Estimates for ideal, clean interfaces

Crystal; Method; Remark; Ideal work of separation [J m⁻²]
Fd-3m ZrMo2(111) on C2/c SrAl4O7(100); ML-r²SCAN+rVV10; this method failed a lab check: work of separation; 1.9
Cmcm V2B3 (010) deposited on Cmcm CaPtO3 (011); ML-r²SCAN+rVV10; this method failed a lab check: work of separation; 4.8
I4/mmm TiAl3 (101) deposited on P6_3/mmc Mg (10-11); ML-r²SCAN+rVV10; -; 2.1
Pd (111)/Sr-terminated SrZrO3 (010) stack; ML-r²SCAN+rVV10; this method failed a lab check: a work of adhesion's change between two substrates; 1.2
I4/mcm Hf2Si (211) deposited on P2_12_12 Pd7Se4 (110); ML-r²SCAN+rVV10; -; 3.6
I4/mcm Hf2Si (101) deposited on P-62m Pd2Ge (10-10); ML-r²SCAN+rVV10; -; 3.9
Pm-3m YZn(110) on F-43m LiAlGe(110); ML-r²SCAN+rVV10; this method failed a lab check: work of separation; 1.9
Zr(0001) on Pd2Si(11−21) (Fe2P structure); ML-r²SCAN+rVV10; this method has passed no lab check, and failed one on pairs that react; 3.9
Au (001)/KBr (110) stack; ML-r²SCAN+rVV10; this method failed a lab check: a work of adhesion's change between two substrates; 0.5
P2_1/m ZrTe3 (001) deposited on Im-3m Cs (100); ML-r²SCAN+rVV10; -; 1
Pa-3 PdSb2 (110) deposited on P6/mmm TaB2 (10-12); ML-r²SCAN+rVV10; -; 2.7
Pm-3n Nb3Pt (110) deposited on P4_32_12 ZnP2 (001); ML-r²SCAN+rVV10; this method failed a lab check: work of separation; 2.4
F-43m CdTe (100) deposited on P6_3/mmc InGaO3 (10-12); ML-r²SCAN+rVV10; -; 0.7
Fm-3m Al (100) deposited on Pnnm InS (100); ML-r²SCAN+rVV10; this method failed a lab check: work of separation; 0.6
Pnma NaMgF3 (001) deposited on Fm-3m CaF2 (110); ML-r²SCAN+rVV10; -; 0.8
K (110)/N-terminated tungsten carbide-type TaN (10−12) stack; ML-r²SCAN+rVV10; this method has passed no lab check, and failed one on pairs that react; 1.3
P4/mmm NbRu(101) on P63/mmc NbSe2(0001); ML-r²SCAN+rVV10; -; 2.5
Fm-3m Ag (100) deposited on Fm-3m Pd (110); ML-r²SCAN+rVV10; -; 2.7
P6_3/mcm Y5Ge3 (0001) deposited on Fm-3m Pd (111); ML-r²SCAN+rVV10; -; 3.7
Pmc21 ScAlN2(110) [wurtzite (10-10)] on R3m BaTiO3(11-20); ML-r²SCAN+rVV10; -; 1.5
P6_3/mmc Ti2InN (10-10) deposited on Fm-3m SnTe (100); ML-r²SCAN+rVV10; this method failed a lab check: work of separation; 0.7
Fd-3m TiW (100) [bcc (100)] deposited on P4_2/mnm CoGa3 (100); ML-r²SCAN+rVV10; -; 4
Pm-3m LaMg(110) on I4/mmm Hf3Te2(001); ML-r²SCAN+rVV10; -; 1.1
Ia-3 In2O3 (110) deposited on R-3m B6P (10-11); ML-r²SCAN+rVV10; -; 2.8
Ibam V6Si5 (011) deposited on R-3m Ba3As2O8 (01-12); ML-r²SCAN+rVV10; this method failed a lab check: work of separation; 1
Pa-3 CuS2 (100) deposited on Pm-3m ScPd3 (100); ML-r²SCAN+rVV10; -; 2.4
I4/mmm In (101) deposited on P4/mbm Nb3Si2 (111); ML-r²SCAN+rVV10; -; 2.5
P6_3/mcm Sc5Ge3 (0001) deposited on P6_3/mmc BaAgP (0001); ML-r²SCAN+rVV10; this method failed a lab check: work of separation; 1.6
Im-3m Ta (111) deposited on C2/m GaTe (20-1); ML-r²SCAN+rVV10; this method failed a lab check: work of separation; 1.7
Pnnm Pd2B (101) deposited on Fm-3m K2Se (110); ML-r²SCAN+rVV10; this method failed a lab check: work of separation; 0.9
R32 Ni3Se2 (01-12) deposited on R-3m Bi2Se3 (0001); ML-r²SCAN+rVV10; this method failed a lab check: work of separation; 0.2
R-3m KErTe2(10-11) on P63/mmc SrAgP(10-10); ML-r²SCAN+rVV10; -; 0.8